Estimated by a model fitted to DFT

Q: What does ML-r2SCAN give for diffusion of the C_O-v_O complex in bixbyite In2O3 (Ia-3) (q = 0)?
A: The migration barrier is 1.92 eV.

Task: estimate the estimated r2SCAN result for C migration by the interstitial mechanism in Si3N4 (P63/m) (β-phase, charge -2).
Answer: migration barrier 1.01 eV

Q: What does ML-estimated r2SCAN give for diffusion of the Sn_Zr-v_Zr complex in tetragonal ZrO2 (P4_2/nmc) (q = -4)?
A: The migration barrier is 2.9 eV.

Q: What does estimated r2SCAN give for Ga migration by the interstitial mechanism in Si (Fd-3m) (diamond-cubic, charge -1)?
A: The migration barrier is 0.89 eV.

Task: estimate the ML-HSE06 result for interstitial Ta (Ta_i) diffusion in Ge (q = 0).
Answer: migration barrier 1.81 eV

Task: estimate the ML-r2SCAN result for He migration by the interstitial mechanism in TiC (Fm-3m) (rock-salt).
Answer: migration barrier 0.97 eV

Task: estimate the surrogate HSE06 result for Ti migration by the vacancy mechanism in ZnO (P63mc) (wurtzite, on Zn's site, paired with a vacancy of Zn, charge 0).
Answer: migration barrier 1.46 eV

Q: What does estimated r2SCAN give for interstitial Si (Si_i) diffusion in θ-Al2O3 (C2/m) (q = -2)?
A: The migration barrier is 0.9 eV.

Task: estimate the ML-r2SCAN result for S migration by the interstitial mechanism in Sc2O3 (Ia-3) (bixbyite, charge 0).
Answer: migration barrier 1.37 eV

Q: What does estimated r2SCAN give for diffusion of the Cr_Ir-v_Ir complex in Ir?
A: The migration barrier is 2.39 eV.

Task: estimate the ML-estimated r2SCAN result for interstitial Bi (Bi_i) diffusion in zinc-blende BAs (F-43m) (q = +3).
Answer: migration barrier 2.34 eV

Q: What does estimated HSE06 give for diffusion of the Sn_Zn-v_Zn complex in ZnTe (q = 0)?
A: The migration barrier is 1.62 eV.